Machine-learning estimates, not calculations

Formula	System	Method	Binding energy of the complex formed via Be_Al(0) + v_O(+2) → Be_Al–v_O(+2) [eV]
α-Al2O3	nearest-neighbour pair of the O vacancy and a single Be atom replacing Al	estimated HSE06	1.25